Q: What does ML-r2SCAN+rVV10 give for the dilute limit of Ti doping in As in R-3m?
A: The heat of solution with respect to the pure elemental solute is -0.3 eV.

Task: estimate the ML-r2SCAN result for the dilute limit of Ag doping in Ir in Fm-3m.
Answer: heat of solution with respect to the pure elemental solute 1.6 eV